Surrogate-model predictions for possibly hypothetical materials

When monolayer MoSe2 contacted by Pb(100) is calculated with ML-r2SCAN+rVV10, the W_ad (unrelaxed) is 0.38 J/m². When monolayer ZrS2 contacted by Bi(0001) is calculated with ML-r2SCAN+rVV10, the W_ad (unrelaxed) is 0.35 J/m². When monolayer GeS on ZrC(100) is calculated with ML-r2SCAN+rVV10, the W_ad (unrelaxed) is 1.03 J/m². We ran ML-r2SCAN+rVV10 on monolayer HfS2 on IrTe2 and found that its W_ad (unrelaxed) is 0.26 J/m².